Rb2SnTe4 (space group No. 62), (101) slab
functional: ML-r2SCAN+rVV10
valence band maximum below the vacuum level: 4.24 eV

BiMgTaO5 (space group C2/m), (11-1) surface
functional: ML-DFT (r2SCAN)
valence band maximum below the vacuum level: 5.91 eV

LaErBr4 (space group No. 194), (0001) slab
functional: ML-r2SCAN+D4
remark: 4f levels left out
valence band maximum below the vacuum level: 4.04 eV

Ba2ZnGe2S7 (space group No. 113), (101) slab
functional: ML-DFT (r2SCAN)
valence band maximum below the vacuum level: 5.55 eV

CaSe2O5 (space group No. 133), (110) slab
functional: ML-DFT (r2SCAN)
valence band maximum below the vacuum level: 6.77 eV

CuRhP2O7 (space group P21), (102) surface
functional: ML-DFT (r2SCAN)
valence band maximum below the vacuum level: 6.37 eV

SrZnAl2S5 (space group P21/c), (20-1) surface
functional: ML-DFT (r2SCAN)
valence band maximum below the vacuum level: 5.84 eV

ordered Mg0.2Cd0.8Se (space group No. 156), (10-10) slab
functional: ML-r2SCAN+rVV10
valence band maximum below the vacuum level: 6.07 eV

Li4TiFe2O7 (space group No. 9), (011) slab
functional: ML-r2SCAN+U+rVV10
valence band maximum below the vacuum level: 5.15 eV

LiCu2PS4 (space group No. 31), (001) slab
functional: ML-DFT (r2SCAN)
valence band maximum below the vacuum level: 5.27 eV

KSi2N3 (space group No. 36), (110) slab
functional: ML-DFT (r2SCAN)
valence band maximum below the vacuum level: 3.36 eV

Zn3SeTe2 (space group No. 118), (113) slab
functional: ML-r2SCAN+rVV10
valence band maximum below the vacuum level: 5.57 eV